Machine-learning estimates, not calculations

formula  theory  remark  result
RhSi(100) [P2_13] covered by PaAs(100) [Fm-3m]  ML-predicted r2SCAN+rVV10  -  work per unit area to separate the interface into two free surfaces 2.35 J/m2
RuAl(110)/B-terminated MgB2(0001)  ML-predicted r2SCAN+rVV10  this method has passed no lab check, and failed one on pairs that react  reversible work per unit area to separate the interface into two free surfaces 5.13 J/m2
Rh2P(111) [Fm-3m] covered by Nb3B2(110) [P4/mbm]  ML-predicted r2SCAN+rVV10  -  work per unit area to separate the interface into two free surfaces 3.84 J/m2
CuZn(110)/ScB2(10−11)  ML-predicted r2SCAN+rVV10  this method has passed no lab check, and failed one on pairs that react  reversible work per unit area to separate the interface into two free surfaces 2.69 J/m2
Sr4As2O(110) [I4/mmm] covered by Ag3AsSe3(11-20) [R3c]  ML-predicted r2SCAN+rVV10  -  work per unit area to separate the interface into two free surfaces 1.41 J/m2
Pa-3 RuSe2(100) on P-43n Ag3PO4(100)  ML-predicted r2SCAN+rVV10  -  work per unit area to separate the interface into two free surfaces 1.34 J/m2
CuZn(110)/TiSi-terminated Ti5Si3(10−11)  ML-predicted r2SCAN+rVV10  this method has passed no lab check, and failed one on pairs that react  reversible work per unit area to separate the interface into two free surfaces 2.9 J/m2
Ag2O(110) [Pn-3m] covered by InSb(110) [F-43m]  ML-predicted r2SCAN+rVV10  -  work per unit area to separate the interface into two free surfaces 1.46 J/m2
CaHBr(001) [P4/nmm] covered by NbN(10-10) [P-6m2]  ML-predicted r2SCAN+rVV10  this method failed a lab check: work of separation  work per unit area to separate the interface into two free surfaces 0.24 J/m2
C(100) [Fd-3m] covered by UO3(100) [Pm-3m]  ML-predicted r2SCAN+rVV10  -  work per unit area to separate the interface into two free surfaces 2.64 J/m2
Imma BaAg2(011) on Fd-3m LaMg2(100)  ML-predicted r2SCAN+rVV10  -  work per unit area to separate the interface into two free surfaces 1.23 J/m2
TiSi2(010) [Cmcm] covered by V3Ge(100) [Pm-3n]  ML-predicted r2SCAN+rVV10  -  work per unit area to separate the interface into two free surfaces 3.7 J/m2
TiSe2(0001) [P-3m1] covered by ZrSi2(010) [Cmcm]  ML-predicted r2SCAN+rVV10  -  work per unit area to separate the interface into two free surfaces 1.86 J/m2
TmOI(001) [P4/nmm] covered by Ir3Si4(100) [Pnma]  ML-predicted r2SCAN+rVV10  this method failed a lab check: work of separation  work per unit area to separate the interface into two free surfaces 0.55 J/m2
HfIr3(110) [Pm-3m] covered by Cu3Ge(001) [Pmmn]  ML-predicted r2SCAN+rVV10  -  work per unit area to separate the interface into two free surfaces 3.9 J/m2
R-3m Sb(0001) on R-3m NaTmS2(0001)  ML-predicted r2SCAN+rVV10  this method failed a lab check: work of separation  work per unit area to separate the interface into two free surfaces 0.25 J/m2
PtCoO2(0001) [R-3m] covered by PdGa(110) [P2_13]  ML-predicted r2SCAN+rVV10  -  work per unit area to separate the interface into two free surfaces 4.84 J/m2
Pm(0001) [P6_3/mmc] covered by Y2BiO2(101) [I4/mmm]  ML-predicted r2SCAN+rVV10  -  work per unit area to separate the interface into two free surfaces 1.74 J/m2
Fddd TiGe2(111) on P63/mmc Cr2AlC(0001)  ML-predicted r2SCAN+rVV10  -  work per unit area to separate the interface into two free surfaces 3.82 J/m2
GaSb(111)A [F-43m] covered by Bi2GeTe4(0001) [R-3m]  ML-predicted r2SCAN+rVV10  -  work per unit area to separate the interface into two free surfaces 0.44 J/m2
P4/mmm MnPt(001) on Pm-3m SrHg(100)  ML-predicted r2SCAN+rVV10  -  work per unit area to separate the interface into two free surfaces 2.61 J/m2
Im-3m Ta(110) on P-3m1 HfSe2(0001)  ML-predicted r2SCAN+rVV10  this method failed a lab check: work of separation  work per unit area to separate the interface into two free surfaces 1.52 J/m2
Fd-3m LaPt2(100) on I-42m Ag2ZnSnS4(001)  ML-predicted r2SCAN+rVV10  this method failed a lab check: work of separation  work per unit area to separate the interface into two free surfaces 2.71 J/m2
Ni(111) on TeO2(101) (paratellurite structure)  ML-predicted r2SCAN+rVV10  this method failed a lab check: a work of adhesion's change between two substrates  reversible work per unit area to separate the interface into two free surfaces 1.36 J/m2
CoSi2(110) [Fm-3m] covered by Mo(110) [Im-3m]  ML-predicted r2SCAN+rVV10  -  work per unit area to separate the interface into two free surfaces 4.78 J/m2
Pnma HfSi(210) on Cmcm InPO4(011)  ML-predicted r2SCAN+rVV10  this method failed a lab check: work of separation  work per unit area to separate the interface into two free surfaces 1.81 J/m2
Ge2Sb2Te5(0001) [P-3m1] covered by Nb2GaC(0001) [P6_3/mmc]  ML-predicted r2SCAN+rVV10  this method failed a lab check: work of separation  work per unit area to separate the interface into two free surfaces 2.5 J/m2
Ni(001)/C-terminated W2C(110)  ML-predicted r2SCAN+rVV10  this method has passed no lab check, and failed one on pairs that react  reversible work per unit area to separate the interface into two free surfaces 3.78 J/m2
CaS(100) [Fm-3m] covered by RuO2(101) [P4_2/mnm]  ML-predicted r2SCAN+rVV10  this method failed a lab check: work of separation  work per unit area to separate the interface into two free surfaces 0.67 J/m2
Ti3AlC2(0001) [P6_3/mmc] covered by PrCd(100) [Pm-3m]  ML-predicted r2SCAN+rVV10  -  work per unit area to separate the interface into two free surfaces 2.66 J/m2
P42/nmc HfO2(101) on Fm-3m PbS(110)  ML-predicted r2SCAN+rVV10  -  work per unit area to separate the interface into two free surfaces 0.63 J/m2
Co(100) [Fm-3m] covered by Ni2B(211) [I4/mcm]  ML-predicted r2SCAN+rVV10  -  work per unit area to separate the interface into two free surfaces 4.25 J/m2